Estimated by a model fitted to DFT

## Cmcm V2B3(010) on Fd-3m ZrMo2(110)
surrogate r2SCAN+rVV10 results
work of interfacial separation: 4.9 J m-2

## P63/mmc Ti2AlN(0001) on Fd-3m LaMg2(111)
surrogate r2SCAN+rVV10 results
work of interfacial separation: 2.78 J m-2

## R-3c PrAlO3(01-12) on Pnma BaI2(100)
surrogate r2SCAN+rVV10 results
work of interfacial separation: 0.86 J m-2

## R3m GeTe(11-20) on Fm-3m CrN(100)
surrogate r2SCAN+rVV10 results
work of interfacial separation: 0.88 J m-2

## AgMg(110) deposited on B-type pentoxide-structured Ta2O5(100)
surrogate r2SCAN+rVV10 results
remark: this method failed a lab check: a work of adhesion's change between two substrates
work of separation (WoS): 1.13 J m-2

## Re(0001) deposited on wolframite-structured InTaO4(010)
surrogate r2SCAN+rVV10 results
remark: this method failed a lab check: a work of adhesion's change between two substrates
work of separation (WoS): 1.89 J m-2

## Nb(110) (Im-3m) on CoPt(100) (P4/mmm)
surrogate r2SCAN+rVV10 results
work of interfacial separation: 5.24 J m-2

## LaMg3(110) (Fm-3m) on VIr3(110) (Pm-3m)
surrogate r2SCAN+rVV10 results
work of interfacial separation: 3.99 J m-2

## I4/mmm Pt2Si(112) on R-3m PtCoO2(01-12)
surrogate r2SCAN+rVV10 results
work of interfacial separation: 2.04 J m-2

## Pm-3m MgAg(110) on Pm-3m YAg(111)
surrogate r2SCAN+rVV10 results
work of interfacial separation: 2.06 J m-2

## P4/mmm BaNb4O6(100) on C2/c Li3TaO4(001)
surrogate r2SCAN+rVV10 results
remark: this method failed a lab check: work of separation
work of interfacial separation: 2.94 J m-2

## P63mc InN(10-10) on I4/mmm Th2N2Te(101)
surrogate r2SCAN+rVV10 results
work of interfacial separation: 1.26 J m-2